Sr2Pt2ZrGa (space group #111)
functional: ML-r²SCAN
mean sound speed: 1.9 km s⁻¹

TiCoNiIr (space group #47)
functional: ML-r²SCAN
mean sound speed: 3.5 km s⁻¹

HfNb9Tl10Se20 (space group #156)
functional: ML-r²SCAN
mean sound speed: 1.8 km s⁻¹

ScHf2Ir (space group Immm)
functional: ML-r²SCAN
mean sound speed: 2.6 km s⁻¹

Nb6Ni16Si7 (space group #225)
functional: ML-r²SCAN
mean sound speed: 4.3 km s⁻¹

ZrV(PO4)2 (space group #12)
functional: ML-r2SCAN+U
mean sound speed: 4.3 km s⁻¹

TlSbI4 (space group #14)
functional: ML-r²SCAN
mean sound speed: 1.2 km s⁻¹

Sc2Ga2CuAgRu2 (space group #216)
functional: ML-r²SCAN
mean sound speed: 2.4 km s⁻¹